According to ML-r²SCAN, Ba3CuCa2W2O12 (P1, #1) has an electronic dielectric constant of 4.60.
According to ML-r²SCAN, AgAlF6 (R-3, #148) has an electron effective mass m* of 12.9 m_e.
According to ML-r²SCAN, glassy Si-Ta-Sc-O-N (cation ratio Si:Ta:Sc = 70:17:13, N/(N+O) = 0.3) (remark: a learned potential made the glass) has a ΔE_f of -2.36 eV/atom.
At the ML-HSE06 level, Ni11V6O26 (P-1, #2) shows a predicted energy band gap of 3.22 eV.
At the ML-r²SCAN level, Ti4NiGa3 (P4/mmm, #123) shows a predicted energy band gap of 0.00 eV.
At the ML-r2SCAN+rVV10 level, the (0001) surface of Cs3Ag3P2 (R-3m) shows an ionization energy of 2.18 eV.
According to ML-r2SCAN+U, the (010) surface of Sr8Hf3Ti3O20 (Cmce) has an ionization energy of 4.33 eV.
At the ML-r²SCAN level, the (100) surface of Na3FeF6 (P21/c) shows an ionization energy of 6.48 eV.
According to ML-r2SCAN+rVV10, Gd3SiI3 (I4132, #214) has a ΔE_f of -1.32 eV/atom.
According to ML-r2SCAN with HSE06 band edges, a TaPd3/GaN(10-10) Schottky junction (remark: this method failed a lab check) has an n-SBH of 0.83 eV.
According to ML-r²SCAN, ScW on amorphous SiO2 (remark: a learned potential made the glass; this method failed a lab check) has an effective work function (EWF) of 3.32 eV.
At the ML-HSE06 level, Ca3InCoC3N2 (Pna21, #33) shows an electronic dielectric constant of 7.49.
According to ML-r²SCAN, the (301) surface of Zr3Ni2OsB3 (P2/m) has a vacuum work function of 3.95 eV.
According to ML-r2SCAN with HSE06 band edges, a Ti3AlC2/β-Ga2O3(001) Schottky junction (remark: this method failed a lab check) has an n-SBH of -0.14 eV.
According to ML-r²SCAN, PdMgF6 (P-31c, #163) (at 300 kelvin) has a κ_L (isotopically pure) of 8.5 W/m-K.
According to ML-HSE06, Ag3VO6 (Cmc21, #36) has an electronic dielectric constant of 6.70.